Output of a DFT surrogate for known or invented materials (not simulated directly).

At the ML-r2SCAN+rVV10 level, NaGeSO3Br3·H2O (space group P2_1/c) shows a bulk modulus of 16.8 GPa.
According to ML-r2SCAN+rVV10 with HSE06 band edges, I4/mmm TiAl3(001) on Fd-3m C(111), fit 2 (remark: this method failed a lab check) has an electron barrier of 4.23 eV.
According to ML-r2SCAN, RhGa(BO3)2 (space group C2) has a mean electron mass of 2.54 m_e.
According to ML-r2SCAN, quasi-harmonic to first order, Ba2 Sr2 Zn3 (space group R-3m) has a mean linear thermal expansion at 300 K by r2SCAN of 20.8 10⁻⁶/K.
According to ML-r2SCAN, As1 N5 Sr3 W2 (001) (space group C2/c) (from the bulk band edges) has an ionization energy of 4.22 eV.
At the ML-r2SCAN+rVV10 level, PdTe2/1L-PtSe2 shows a unrelaxed work of separation of 0.31 J/m².
According to ML-r2SCAN, a-Fe54Cr12B34 (remark: a learned potential made the glass) has a formation energy of 0.01 eV/atom.
At the ML-r2SCAN+rVV10 level, C14H13NO6 (space group P-1) shows a mean electron mass of 8.6 m_e.
According to ML-r2SCAN, a-Co46Nb19Ta18B17 (remark: a learned potential made the glass) has a formation energy of -0.08 eV/atom.
According to ML-r2SCAN+rVV10, CuInSn2SiN4 (space group P-1) (remark: without LO-TO splitting) has a top optical phonon of 929 cm-1.
According to ML-r2SCAN+rVV10 with HSE06 band edges, Co(0001) on CaWO4(001) (scheelite structure) has an electron barrier of 1.36 eV.
At the ML-r2SCAN+rVV10 level, C11H14ClN3O3S (space group P-1) shows a mean electron mass of 7.9 m_e.
At the ML-r2SCAN level, Bi4 Cd1 Te7 (space group P-3m1) shows a predicted band gap of 0.70 eV.
At the ML model of a learned potential level, melt-quenched amorphous Si0.36Sc0.33Al0.31O1.12N0.373 shows a density of 3.11 g/cm³.
According to ML-r2SCAN+rVV10, Ga1 Hf3 N1 (space group Cmcm) has a shear modulus of 111 GPa.
At the ML-HSE06 level, Mg2 S3 Zn1 (space group Cc) shows a predicted band gap of 4.12 eV.
According to ML-r2SCAN+rVV10, Ir(110)/1L-GaS has a unrelaxed work of separation of 1.43 J/m².
According to ML-r2SCAN, In3 Ir2 (space group P-3m1) (remark: without LO-TO splitting) has a top optical phonon of 184 cm-1.
At the ML-PBEsol level, Mg3Ta8AgSn6Pd26 (space group P21/m) shows a bulk modulus of 166 GPa.
According to ML-r2SCAN, the (10-12) surface of Mn9O2N4 (space group P-3c1) has a work function of 3.71 eV.
At the ML-DD-RSH-CAM level, a C_{Be} center in Be1 Te2 Zn1 (space group Pna2_1) (remark: further charges may be stable) shows a transition level above valence band (0/-1) of 1.57 eV.
At the ML-r2SCAN level, B2 H2 O5 Sr1 (space group Cm) (remark: without LO-TO splitting) shows a top optical phonon of 3443 cm-1.
According to ML-r2SCAN, the LaNi3–c-BN(110) interface has an interface energy of 2.91 J/m².
According to ML-r2SCANh, Ba1 Er2 S4 (space group Pnma) has an electronic permittivity of 5.27.